Calculated results with some random noise added

Within approximate DFT-HSE06, the (Sb_Si–V_Si) defect complex in elemental silicon is found to have a binding energy (positive if they attract) (Sb_Si(+1) + v_Si(-1) → Sb_Si–v_Si(0)) of 1.5 eV.

The (La_Zr–Ti_Hf) defect complex in hafnium zirconate (space group Pc, monoclinic) (ordered alloy structure) was studied in approximate DFT-HSE06, where its binding energy (positive if they attract) (Fermi level at the conduction band's bottom) equals 0.05 eV.

Within approximate DFT-HSE06, the (Ga_Al–Mg_Al) defect complex in alpha-aluminum(III) oxide is found to have a binding energy (positive if they attract) (Ga_Al(0) + Mg_Al(-1) → Ga_Al–Mg_Al(-1)) of 0 eV.

Within approximate DFT-HSE06, Zrᵢ migration in monoclinic hafnium(IV) oxide (space group P2₁/c, monoclinic) (+2 charge state) is found to have a migration barrier (along [1 0 1]) of 2.69 eV.

Within approximate DFT-HSE06, C on Si's site next to Ga on Si's site in α-quartz SiO2 (space group P3221) (remark: the host may rearrange around C_Si–Ga_Si(+1)) is found to have a binding energy (positive if they attract) (Fermi level at the valence band's top) of 0.56 eV.

The (C_O–In_Ga) defect complex in beta-gallium sesquioxide (space group C2/m, monoclinic) was studied in approximate DFT-HSE06, where its binding energy (positive if they attract) (C_O(-2) + In_Ga(0) → C_O–In_Ga(-2)) equals -0.37 eV.

The (Al_Si–Ge_Si) defect complex in 4H-carborundum was studied in approximate DFT-HSE06, where its binding energy (positive if they attract) (Fermi level at mid-gap) equals -0.11 eV.